Ba2Ca2AsSbSe (space group I4mm)
functional: ML-r²SCAN + SOC
valence-band spin-splitting energy: 0.00 meV

CsInW2O8 (space group P-3m1)
functional: ML-DFT-r2SCAN
predicted band-gap deformation potential dE_g/d ln V: -1.15 eV